SbO(AsO4) (P212121, orthorhombic), Ni_As defect | ML-r2SCAN with HSE06 band edges (remark: further charges may be stable) | transition level above valence band (0/-1): 2.3 eV
Ge2TeSe (R3m, rhombohedral), F_Se defect | ML-HSE06 (remark: further charges may be stable) | transition level above valence band (0/-1): 0.1 eV
Bi2MgSe4 (R-3m, rhombohedral), N_Se defect | ML-HSE06 (remark: further charges may be stable) | transition level above valence band (0/-1): 0.0 eV
C10H8MnN14 (P-1, triclinic), Te_N defect | ML-r2SCAN with HSE06 band edges (remark: further charges may be stable) | transition level above valence band (0/-1): 2.1 eV
CaB4S7 (Pmn21, orthorhombic), Ti_Ca defect | ML-r2SCAN with HSE06 band edges (remark: further charges may be stable) | transition level above valence band (0/-1): 3.0 eV
InAlSb2 (I-42d, tetragonal), Zr_Al defect | ML-HSE06 (remark: further charges may be stable) | transition level above valence band (0/-1): 1.1 eV
alumotantite (AlTaO4), N_O defect | ML-HSE06 (remark: further charges may be stable) | transition level above valence band (0/-1): 2.1 eV
Rb2KP (F-43m, cubic), Sr_Rb defect | ML-DD-RSH-CAM (remark: further charges may be stable) | transition level above valence band (0/-1): 2.1 eV
Al2Co2SnGeSe8 (I-4), Mg on Al's site | ML-HSE06 (remark: further charges may be stable) | transition level above valence band (0/-1): 0.2 eV
Au2ZnSiSe4 (Pmn21), Au vacancy | ML-HSE06 (remark: further charges may be stable) | transition level above valence band (0/-1): 0.0 eV
B3As2P (Imm2), P on B's site | ML-HSE06 (remark: further charges may be stable) | transition level above valence band (0/-1): 1.9 eV
C8H14N2O9Sr (C2/c, monoclinic), W_Sr defect | ML-HSE06 (remark: further charges may be stable) | transition level above valence band (0/-1): 5.2 eV